formula; space group; method; remark; result
palladium (100)/ML antimony telluride contact; -; ML-r2SCAN+rVV10 with HSE06 band edges; this method failed a lab check; electron barrier 0.03 eV
VAl2ZnO6; No. 1; ML-r2SCAN+U; -; mean electron mass 6.6 m_e